At the ML-r2SCAN with HSE06's shift level, non-crystalline (ZnO)0.49(WO3)0.26(GeO2)0.15(TiO2)0.1 (remark: a learned potential made the glass; this method failed a lab check) shows a predicted Tauc band gap of 4.15 eV.

According to ML-r2SCAN with HSE06 band edges, Y3Si5 on GaN(10-10) (remark: this method failed a lab check) has an n-type SBH of 0.70 eV.

At the ML-HSE06 hybrid DFT level, a nitrogen-on-oxygen substitution (N_O) in AlInZnO4 (space group #63) (remark: further charges may be stable) shows a (+/0) level relative to the valence band maximum of 0.01 eV.

At the ML-r2SCAN+U level, CoGa8Ba3O26 (space group #5) shows an E_form of -1.64 eV atom⁻¹.

At the ML-r2SCAN meta-GGA level, BiSi on amorphous HfO2 (remark: a learned potential made the glass) shows an unrelaxed work of separation of 0.58 J m⁻².

According to an ML model of a dielectric-dependent hybrid + spin-orbit coupling, the SrTiO3/AgTaO3 interface on SrTiO3(001) (remark: this method failed a lab check) has a VBO (SrTiO3 relative to AgTaO3) of -0.30 eV.

At the ML-r2SCAN meta-GGA level, PdNiCu2Sr6 (space group #25) shows an unscreened plasma frequency of 2.42 eV.

According to ML-r2SCAN+rVV10 with HSE06 band edges, rhombohedral LaAlO3 (10-14) covered by hexagonal CdS (11-20) has a VBO (CdS relative to LaAlO3) of 1.38 eV.

According to ML-r2SCAN meta-GGA, the TaV2/CdZnTe2 (001) interface has an areal energy density of the interface of 0.62 J m⁻².

According to ML-r2SCAN meta-GGA, a Ni8K2Rb(10-11) slab (space group #194) has a WF of 2.46 eV.

At the ML-r2SCAN+rVV10 level, a CeCa2N2(01-13) slab (space group #164) shows a surface energy γ of 0.79 J m⁻².

According to ML-r2SCAN+rVV10 with HSE06 band edges, trigonal MgI2 (0001) covered by rhombohedral IrF3 (0001) has a VBO (IrF3 relative to MgI2) of 1.16 eV.

According to ML-r2SCAN+rVV10, ZnBe3Se4 (space group I-42m) has an E_form of -0.90 eV atom⁻¹.

At the ML-HSEsol level, Bi4Au3ThLaBa (space group #9) shows an electronic dielectric constant of 21.8.

According to ML-r2SCAN meta-GGA, In5AgSe4S4 (space group #111) has a high-frequency dielectric constant ε_∞ (r2SCAN) of 6.62.

At the ML-r2SCAN+U level, CrTeMoO7 (space group #6) (remark: without LO-TO splitting) shows a highest phonon wavenumber at q = 0 (without LO–TO splitting) of 929 cm^-1.